Estimates for ideal, clean interfaces

| Compound | Theory | Remark | Work of separation per unit area [J/m²] |
|---|---|---|---|
| Ni2In3(0001)/SiC(110) [F-43m] stack | ML-predicted r2SCAN+rVV10 | this method failed a lab check: work of separation | 1.9 |